amorphous Zn26Ga16Te33Se25 (at.%) by ML-r2SCAN+rVV10 (remark: a learned potential made the glass) -> elastic modulus (E) 33.0 GPa